Estimates, from a fitted model

Columns: ML-estimated optical dielectric constant; ML-estimated Young's modulus [GPa]; ML-estimated band-gap energy [eV]; ML-estimated highest phonon frequency [cm⁻¹]; ML-estimated formation enthalpy [eV per atom]
Ag0.96Na0.04Cl (silver sodium chloride) 3.90 20 3.22 146 -0.69
Ba2NiBr2O2 3.91 60 2.69 514 -2.34
Gd0.97Y0.03F3 (gadolinium yttrium fluoride) 2.47 120 8.47 493 -4.37
Be3IrI9 (beryllium iridium iodide) 4.55 22 2.30 528 -0.55
KFeMo2O8 3.72 47 2.23 952 -1.98
MnNi2F6 (manganese nickel fluoride) 2.23 100 5.86 517 -2.51
Ti4Cu3ZnO12 (titanium copper zinc oxide) 6.1 230 1.84 743 -2.40
FeSnTe4Ag2 12.3 38 0.65 204 -0.14